Machine-learning estimates, not calculations

* Pm-3m YbHg(110)/I4/mmm WSi₂(101) interface: ML-r2SCAN+rVV10 work per unit area to separate the interface into two free surfaces 2.42 J/m2
* TaN(10−11) (ε-TaN type) with an AgMg(110) overlayer: ML-r2SCAN+rVV10 (remark: this method has passed no lab check, and failed one on pairs that react) reversible work per unit area to separate the interface into two free surfaces 2.21 J/m2
* P4₂/mnm GeO₂(110)/P-3m1 SnSe₂(0001) interface: ML-r2SCAN+rVV10 work per unit area to separate the interface into two free surfaces 0.25 J/m2
* Pm-3m ZrRh₃(110)/R-3m Bi₃Se₄(0001) interface: ML-r2SCAN+rVV10 work per unit area to separate the interface into two free surfaces 2.82 J/m2
* I4₁/amd WB(001)/Fm-3m PtSn₂(110) interface: ML-r2SCAN+rVV10 work per unit area to separate the interface into two free surfaces 2.21 J/m2
* P63/mmc Cr2AlC(0001) on Pnma NiSi(111): ML-r2SCAN+rVV10 work per unit area to separate the interface into two free surfaces 4.92 J/m2
* Pm-3m ErMg(110)/I-42d AgGaTe₂(110) interface: ML-r2SCAN+rVV10 (remark: this method failed a lab check: work of separation) work per unit area to separate the interface into two free surfaces 1.87 J/m2
* Pm-3n Mo₃Si(100)/Fddd RuGa₂(111) interface: ML-r2SCAN+rVV10 (remark: this method failed a lab check: work of separation) work per unit area to separate the interface into two free surfaces 3.56 J/m2